Compound & Method & Remark & Material density [g/cm³] \\
\hline
amorphous Zr$_{15}$Si$_{11.2}$In$_{11.2}$O$_{48.7}$N$_{13.8}$ & ML-r2SCAN+rVV10 & a learned potential made the glass & 5.09 \\
amorphous silver-silicon-antimony-selenium (13 at.% Ag, 8 at.% Si, 8 at.% Sb and 71 at.% Se) & ML-r2SCAN+rVV10 & a learned potential made the glass & 4.98 \\
amorphous nickel-magnesium-boron (71 at.% Ni, 13 at.% Mg and 16 at.% B) & ML-r2SCAN meta-GGA & a learned potential made the glass & 7.32 \\
amorphous Lu$_{29.9}$Li$_{16.8}$O$_{53.3}$ & ML-r2SCAN+rVV10 & a learned potential made the glass & 7.64 \\
amorphous Si$_{16.4}$Sn$_{15.4}$Zn$_{2.4}$O$_{65.9}$ & ML-r2SCAN+rVV10 & a learned potential made the glass & 4.26 \\
amorphous Al95Mo5 oxynitride with 6% N & ML-r2SCAN+rVV10 & a learned potential made the glass & 3.38 \\
amorphous cobalt-lutetium-boron (74 at.% Co, 12 at.% Lu and 14 at.% B) & ML-r2SCAN meta-GGA & a learned potential made the glass & 9.36 \\
amorphous Fe84B14Ta2 & ML-r2SCAN meta-GGA & a learned potential made the glass & 7.77 \\
amorphous iron-cobalt-tungsten-phosphorus (44 at.% Fe, 34 at.% Co, 6 at.% W and 16 at.% P) & ML-r2SCAN meta-GGA & a learned potential made the glass & 8.62 \\
amorphous Al$_2$Ge$_3$ & ML-r2SCAN meta-GGA & a learned potential made the glass & 4.55 \\
amorphous Si$_{22.8}$Nb$_{8.1}$Al$_{5.9}$O$_{40.5}$N$_{22.8}$ & ML-r2SCAN+rVV10 & a learned potential made the glass & 3.35 \\
amorphous Si$_{17.1}$Sr$_{14.1}$Hf$_{6.8}$O$_{62}$ & ML-r2SCAN+rVV10 & a learned potential made the glass & 4.45 \\